Surrogate-model predictions for known or invented materials.

We ran ML-r2SCAN meta-GGA on PrTiSbO6 in P312 and found that its enthalpy of formation is -2.82 eV per atom.
When Sm2Dy3Ga4 in P21/c is calculated with ML-r2SCAN meta-GGA (remark: 4f levels left out), the predicted E_g is 0.00 eV.
We ran ML-r²SCAN+rVV10 on Fm-3m YP(100) on F-43m ZnS(100), fit 2 (remark: this method failed a lab check) and found that its W_sep is 0.99 J/m².
When amorphous Zn65Hf35 oxide is calculated with ML-r²SCAN+rVV10 (remark: a learned potential made the glass), the formation energy is -2.48 eV per atom.